Estimated by a model fitted to DFT

Crystal  Functional  Remark  Work of separation [J/m²]
TiN(001)/MoO₂(100) interface  estimated r²SCAN+rVV10  this method has passed no lab check, and failed one on pairs that react  2.07
Fm-3m ZrB12(100) on P4/nmm TmOI(001)  estimated r²SCAN+rVV10  this method failed a lab check: work of separation  0.59
P-3m1 Ho2O2Se(0001) on F-43m BAs(111)B  estimated r²SCAN+rVV10  -  1.4
orthorhombic AlGaN₂(010) [wurtzite (10-10)] with a hexagonal TaB₂(101̄2) overlayer  estimated r²SCAN+rVV10  this method failed a lab check: work of separation  2.29
P4/mbm Mo3B2(201) on Cmcm VB(010)  estimated r²SCAN+rVV10  -  5.35
P21/m Ta2Se3(10-1) on I4/mcm W5Si3(100)  estimated r²SCAN+rVV10  -  1.39
tetragonal WB(001) with a hexagonal Ta₂GaC(0001) overlayer  estimated r²SCAN+rVV10  -  5.78
Al(001) on WB(110) (α-MoB structure)  estimated r²SCAN+rVV10  this method has passed no lab check, and failed one on pairs that react  2.87
tetragonal MoO₂(001) with a cubic LuMg(100) overlayer  estimated r²SCAN+rVV10  -  3.71
trigonal ZrS₂(0001) with an enargite Cu₃AsS₄(010) overlayer  estimated r²SCAN+rVV10  -  0.36
rhombohedral Sb₂Te₃(0001) with a cubic C(100) overlayer  estimated r²SCAN+rVV10  -  0.59
I41/amd TaBO4(100) on P-3m1 SrMg2N2(0001)  estimated r²SCAN+rVV10  -  1.57
scheelite-type HfGeO₄(112) with a tetragonal YPO₄(100) overlayer  estimated r²SCAN+rVV10  -  2.04
hexagonal InGaO₃(101̄2) with an orthorhombic SrSn(111) overlayer  estimated r²SCAN+rVV10  this method failed a lab check: work of separation  1.51
Cmcm TiSi2(010) on Pbca HfO2(001)  estimated r²SCAN+rVV10  this method failed a lab check: work of separation  2.22
Fm-3m Th(111) on Pm-3m MgAu(111)  estimated r²SCAN+rVV10  -  2.46
Pnma Cr3C2(001) on Fd-3m ZrMo2(100)  estimated r²SCAN+rVV10  -  5.27
tetragonal LaCuOS(001) with a fcc Ag(110) overlayer  estimated r²SCAN+rVV10  this method failed a lab check: work of separation  1.65
orthorhombic Ag₂SO₄(001) with a hexagonal MoN(112̄0) overlayer  estimated r²SCAN+rVV10  this method failed a lab check: work of separation  1.87
Pm-3m TiRu(100) on Pnma BaCu2Se2(001)  estimated r²SCAN+rVV10  this method failed a lab check: work of separation  3.04
Ti(0001)/zinc blende-structured SiC(110) interface  estimated r²SCAN+rVV10  this method failed its lab check  4.68
Fm-3m ThP(100) on Fddd TiSi2(111)  estimated r²SCAN+rVV10  -  1.52
Pm-3m HfIr3(100) on P-6m2 TaN(10-11)  estimated r²SCAN+rVV10  -  5.45
tetragonal WSi₂(101) with a hexagonal Co(101̄0) overlayer  estimated r²SCAN+rVV10  -  4.12